Estimates only: a machine-learned model predicted what each named method would give, and no value below is a calculation or measurement. Some random noise has been added.

In this work, the defect-pair binding energy for a complex of an extra F atom between lattice sites and one Be atom in place of a host Ce atom at nearest-neighbour separation in fluorite CeO2 (remark: all defects neutral) at the ML-HSE06 level is 0.85 eV.
For a system consisting of an extra B atom between lattice sites in the first coordination shell of one Cu atom in an interstitial position in rock-salt MgO, the ML-HSE06 defect binding energy (pair and separate parts all uncharged, positive means bound) is 2.71 eV.
The ML-HSE06 prediction for the pairing energy (isolated neutral defects minus neutral pair, positive if bound) of a defect pair in ZnSe with substitutional C on the Zn site next to As at a site normally held by Zn is 0.8 eV.
We report the ML-HSE06 pairing energy (isolated neutral defects minus neutral pair, positive if bound) for C at an interstitial site adjacent to an extra C atom between lattice sites in cuprite Cu2O as 1.5 eV.
The dopant segregation energy (positive if the dopant prefers the semiconductor interior to every interface site) that ML-r2SCAN assigns to the WGe2 (MoSi2 type)/Si(110) interface with an extra C atom between lattice sites (remark: an idealized interface) is about -1.6 eV.
This section concerns Ti(0001) deposited over P at 1/3 monolayer coverage on rutile-type ZnF2(100) (remark: not checked against measurements), whose film-substrate work of separation (including relaxation, with the impurity remaining on the surface where it is more stable) in ML-r2SCAN is 1.8 J/m².
Property: dopant segregation energy (best interface site relative to the semiconductor interior, negative if the interface is preferred); system: In on the Ge sublattice at the interface of Ge(001) with an overlayer of amorphous Zr0.8Sc0.2O1.9 (remark: an idealized interface; a learned potential made the glass); ML-r2SCAN value: 0.11 eV.
The predicted relaxed separation work for a film of CuAu(101) on WSi2(101) (molybdenum disilicide structure) with 0.44 ML of O at the interface (remark: this method has passed no lab check, and failed one on pairs that react), using ML-r2SCAN+rVV10, is about 1.54 J/m².
In this work, the relaxed interfacial work of separation for the interface between Cu(001) and TiO2-ended BaTiO3(001) (cubic perovskite structure) containing 1.0e15 atoms/cm² of H (remark: this method failed a lab check: a work of adhesion's change between two substrates) at the ML-r2SCAN+rVV10 level is about 1.1 J/m².
For the Li(110)/HfC(110) (rock salt structure) junction incorporating 10.4 atoms of H per square nanometre (remark: this method has passed no lab check, and failed one on pairs that react), ML-r2SCAN+rVV10 gives the relaxed separation work (lower of the values for leaving the impurity on the film or on the substrate) as 2.3 J/m².
For interstitial S with an extra W atom between lattice sites as its nearest neighbour in Y2O3 (remark: all defects neutral), we find the ML-HSE06 binding energy to be 3.9 eV.
For the V(110)/spinel-type MgAl2O4(001) junction incorporating 6.9 atoms of S per square nanometre (remark: this method failed a lab check: a work of adhesion's change between two substrates), we find the ML-r2SCAN+rVV10 relaxed separation energy per unit area to be 0.5 J/m².
For a system consisting of a defect pair in GaP with a single Ag atom replacing Ga next to Pt occupying one Ga site, the ML-HSE06 pairing energy (isolated neutral defects minus neutral pair, positive if bound) is -0.2 eV.
Property: neutral-pair binding energy (positive when the pair is more stable than its separate neutral parts); system: a complex of the Zr_Ge substitutional defect and the Mo_i defect at nearest-neighbour separation in germanium; ML-HSE06 value: 2.19 eV.
The short answer is that the ML-r2SCAN work of separation (relaxed separated slabs minus the joined interface, per unit area, with the impurity on its preferred side) for an overlayer of Ru(0001) on BiOCl(001) (matlockite structure) with 3.3 atoms/nm² of H at the buried interface (remark: not checked against measurements) is 0.11 J/m².
If ML-r2SCAN+rVV10 is used for CuPd(110) on spinel-type ZnGa2O4(001) with F at a coverage of 0.50 ML where the two meet (remark: this method failed a lab check: a work of adhesion's change between two substrates), the resulting work of separation (relaxed, with the impurity staying on whichever surface gives the lower energy) is about 1.4 J/m².
In ML-HSE06, the binding energy (neutral pair relative to its separate neutral parts, positive if bound) associated with the first-neighbour pair formed by Zn on the Ge sublattice and Pt at an interstitial site in germanium is 1.39 eV.
As for the V_S defect and N on the S sublattice side by side in monolayer WS2, the neutral-state binding energy with ML-HSE06 comes out at 0.99 eV.
